These calculated values have been blurred a little, so none is exact.

Question: For the Y–Sc complex (Y_Zr–Sc_Zr) in m-zirconium oxide, what is the binding energy (energy released on pairing) for Sc_Zr (q = -1) + Y_Zr (q = -1) → (Sc_Zr–Y_Zr) (q = -2) in approximate HSE? Answer: -0.39 eV.
The approximate r²SCAN upper-bound migration barrier for 3D percolation for the In–vacancy pair moving on the Ge sublattice in tetragonal germanium oxide (P4_2/mnm, no. 136, rutile, -5 charge state) (remark: The guest and the vacancy have formal charges of one sign, so they may repel, and be kept together only by the definition) is about 3.56 eV.
Applied to the Ge–Ca complex (Ge_Al–Ca_Al) in corundum (aluminium oxide) (remark: some electrons of Ca_Al–Ge_Al(-3) may be the host's own), approximate HSE gives the (2-/3-) defect level below the bottom of the conduction band as 0.45 eV.
Density functional theory with approximate r²SCAN puts the interface segregation energy E_seg with respect to bulk Si for Sn in place of Ge or Si at the interface of Ge on Si(001) (0.84×10¹⁴ per cm²) at -0.04 eV.
For the (+/0) defect level above the top of the valence band for the vacancy–Y complex (V_O–Y_Hf) in m-hafnium dioxide, the approximate HSE value is 3.52 eV.
The short answer is that the approximate HSE binding energy (energy released on pairing) for neutral pair from neutral constituents for the vacancy–O complex (V_Ga–O_As) in zinc-blende gallium(III) arsenide (F-43m, no. 216) (remark: v_Ga can rearrange into a lower defect) is about 2.19 eV.
Note on Ta migration by the vacancy mechanism in Al (Fm-3m, fcc, on Al's site, paired with a vacancy of Al): dopant–vacancy binding energy (positive for a bound pair) with approximate r²SCAN is 0.1 eV.
For reference, the approximate HSE interface segregation energy E_seg with respect to bulk Ge for an interstitial Li atom at the GaAs-on-Ge(110) interface (1.46×10¹⁴ per cm²) is about 0.0 eV.
